Q: What does ML-HSE06+D3 give for BaSr3Y4Cu2S11 (space group Cmcm)?
A: The formation energy is -2.1 eV per atom.

Task: estimate the ML-r2SCAN+rVV10 result for melt-quenched amorphous Al0.5Si0.25B0.14P0.11O1.735 (remark: a learned potential made the glass).
Answer: ΔE_f -2.9 eV per atom

Q: What does ML-r2SCAN give for ScAuZnAl (space group F-43m)?
A: The estimated band gap E_g is 0.0 eV.

Q: What does ML-HSE06 give for Na2W2O7 (space group Pmma)?
A: The estimated band gap E_g is 2.9 eV.

Task: estimate the ML-HSE06 result for Mg3InN3 (space group P2/m).
Answer: estimated band gap E_g 1.8 eV

Task: estimate the ML-r2SCAN+rVV10 result for Rb8Na3LiBi4I24 (space group P-1).
Answer: estimated band gap E_g 2.6 eV

Task: estimate the ML-r2SCAN+rVV10 result for the (001) surface of Rb3LiLuReF12 (space group P-1).
Answer: surface formation energy 0.3 J m-2

Q: What does ML-r2SCAN give for Ca15WC16Te48 (space group Cm)?
A: The B_0 is 17 GPa.

Task: estimate the ML-r2SCAN result for amorphous SiO2/HfO2 with an oxide layer of 75% La and 25% Sm (remark: a learned potential made the glass; this method failed a lab check; the HfO2 is largely crystalline).
Answer: threshold-voltage change (ΔV_TH) -0.61 V

Task: estimate the ML-HSE06 with spin–orbit coupling result for the ZnS0.4375Se0.5625/In0.9375Ga0.0625P interface grown on AlP(001) (remark: this method failed a lab check).
Answer: band offset CBM(In0.9375Ga0.0625P) − CBM(ZnS0.4375Se0.5625) -0.4 eV

Q: What does ML-r2SCAN give for the dilute limit of Co doping in fcc Al?
A: The solution enthalpy referenced to the pure solute element is -0.7 eV.

Q: What does ML-r2SCAN give for melt-quenched amorphous Si0.66Lu0.23Ca0.11O1.775 (remark: a learned potential made the glass)?
A: The static dielectric constant ε_0 is 7.0.